Predictions of a model fitted to DFT for possibly hypothetical materials (not calculations).

When cubic cadmium sulfide (110) covered by tetragonal calcium hydride bromide (001) is calculated with ML-r2SCAN+rVV10 (remark: this method failed a lab check), the work of separation is 0.22 J/m².

When trigonal Cr4Al2TiHfN8 (P3m1, No. 156) is calculated with ML-PBEsol+SOC, the phonon-limited resistivity at 300 K is 72 μΩ cm.

When trigonal Pt4Ag2Re2I9Br3 (P3m1, No. 156) is calculated with ML-r2SCAN+rVV10, the predicted band gap is 0.72 eV.

We ran ML-r2SCAN, quasi-harmonic to first order on YTaSi4Ni9Au4 (I4/m) and found that its mean linear thermal expansion at 300 K by r2SCAN is 11.7 10⁻⁶/K.

We ran ML-HSE06+D3 on Zn2Si3S8 (R-3m) and found that its predicted band gap is 1.85 eV.

We ran ML-r2SCAN+rVV10 on glassy Hf24P9Te67 (remark: a learned potential made the glass) and found that its formation energy is -0.44 eV/atom.

When orthorhombic BiBaO2Cl (Cmcm, No. 63) is calculated with ML-DFT (r2SCAN) (remark: without LO-TO splitting), the highest zone-center phonon frequency is 556 cm-1.

We ran an ML model of a dielectric-dependent hybrid+SOC on Ca0.5Pb0.5HfO3/PbSnO3 on Ca0.5Pb0.5HfO3(001) (remark: this method failed a lab check) and found that its electron barrier from the first layer into the second is -1.83 eV.

We ran ML-r2SCAN+rVV10 with HSE06 band edges on Ir(111) on CaO(001) (rock salt structure) and found that its electron barrier is 3.26 eV.

When the fluorite-type barium fluoride (111)/calcium(111) interface is calculated with ML-r2SCAN+rVV10 with HSE06 band edges, the electron barrier is 1.31 eV.

We ran ML-r2SCAN+rVV10 on glassy 40.8Ta2O5-50.7MgO-8.5HfO2 (mol%) (remark: a learned potential made the glass) and found that its Young's modulus is 108 GPa.

We ran ML-r2SCAN+U on MnPtO2 (Cmcm) and found that its shear modulus is 51 GPa.

We ran ML-DFT (r2SCAN) on triclinic ZrSr7Ba2Si4Se9 (P1, No. 1) and found that its hole mass is 2.71 m_e.

We ran ML-r2SCAN+rVV10 with HSE06 band edges on cubic ScPdSb(110) covered by cubic TiIr3(100) (remark: this method failed a lab check) and found that its electron barrier is 0.49 eV.

We ran ML-r2SCAN+rVV10 on Fddd Ag2SO4(111) on P63/mmc Ru(0001) (remark: this method failed a lab check) and found that its work of separation is 1.71 J/m².

When orthorhombic Au3Pt3V2Al2 (Pbcn, No. 60) is calculated with ML-DFT (r2SCAN), the predicted band gap is 0.00 eV.

When CoInO3 (P63cm) is calculated with ML-r2SCAN+U and HSE06, the electronic permittivity is 5.21.

We ran ML-r2SCAN+rVV10 on the rutile-type iridium oxide (100)/Pt3Sn(111) interface (remark: this method failed a lab check) and found that its work of separation is 2.28 J/m².

We ran ML-hybrid DFT (HSE06) on an As_Ge center in monoclinic Be2Ge2NP3 (C2, No. 5) (remark: further charges may be stable) and found that its transition level above valence band (+1/0) is 1.43 eV.

We ran ML-DFT (r2SCAN) on monoclinic Cr2Ca3O8 (C2/c, No. 15) and found that its formation energy is -2.70 eV/atom.

When Y2ScH2 (P63/mmc) is calculated with ML-r2SCAN+rVV10, the shear modulus is 31.0 GPa.

We ran ML-r2SCAN+rVV10 on orthorhombic InGaN2(010) [wurtzite (10-10)] covered by monoclinic Y2MoO6(110) (remark: this method failed a lab check) and found that its work of separation is 1.30 J/m².

We ran ML-DFT (r2SCAN) on tetragonal GaSi2Sn3Pt2Rh4 (I4/mmm, No. 139) and found that its plasma frequency is 4.54 eV.

We ran an ML model of a dielectric-dependent hybrid+SOC on β-AlIn0.25Ga0.75O3/β-Al0.75In0.5Ga0.75O3 on β-Al1.25In0.25Ga0.5O3(−201) (remark: this method failed a lab check) and found that its electron barrier from the first layer into the second is -0.45 eV.

When rhombohedral Ge2Ti7O16 (R-3, No. 148) is calculated with ML-hybrid DFT (HSE06), the predicted band gap is 2.64 eV.

When an orthorhombic Be4Zr5Eu2(131) slab (Fmmm, No. 69) is calculated with ML-DFT (r2SCAN), the surface energy is 1.36 J/m2.

When the rutile-type zinc fluoride (110)/gold(001) interface is calculated with ML-r2SCAN+rVV10 (remark: this method failed a lab check), the work of separation is 0.57 J/m².

When an orthorhombic Y2AsO(110) slab (Pmmn, No. 59) is calculated with ML-r2SCAN+rVV10, the surface energy is 1.08 J/m2.

We ran ML-r2SCAN+rVV10 with HSE06 band edges on monolayer TiS3 on graphite (remark: this method failed a lab check) and found that its electron barrier is 0.30 eV.

We ran ML-r2SCAN+rVV10 with HSE06 band edges on a Mg_Se center in monoclinic Mg5SeS4 (C2/m, No. 12) (remark: further charges may be stable) and found that its transition level above valence band (+1/0) is 2.71 eV.

We ran ML-hybrid DFT (HSE06) on rhombohedral Au3Cs3As2 (R-3m, No. 166) and found that its predicted band gap is 1.91 eV.

When a monoclinic TiIrBa2O6(20-1) slab (C2/m, No. 12) is calculated with ML-DFT (r2SCAN), the surface energy is 1.10 J/m2.